Surrogate-model predictions

{"formula": "cubic Ti3AlN (100) on a cubic NaI (100) substrate", "xc": "ML-r²SCAN+rVV10", "remark": "this method failed a lab check: work of separation", "work of interfacial separation [J/m^2]": 0.41}